Surrogate-model predictions

[ML-estimated HSE06] 4H-SiC (P63mc), F replacing a C atom next to F at a C site (remark: shallow levels aren't counted): transition level above valence band (+4/+2) = 0.7 eV
[surrogate HSE06] polar orthorhombic HfO2 (Pca21), nearest-neighbor pair of Na substituting for Hf and Br on the O site: binding energy with the Fermi level at the conduction band's bottom = 0.57 eV